Q: What does ML-r²SCAN+rVV10 give for a Mn2VInO5(1 0 2) slab (space group No. 123)?
A: The γ_surf is 1.23 J/m^2.